formula & symmetry & system & method & result \\
\hline
Li2PdO2 & Immm & at 300 K & ML-r2SCAN meta-GGA & tunnelling contribution as a percentage of thermal conductivity 1.2 \\
ScVO4 (scandium vanadate) & I4_1/amd & Y substituting for vanadium (Y_V) & ML-r2SCAN, against HSE06's band edges & deepest defect level measured from the nearest band edge 1.75 eV \\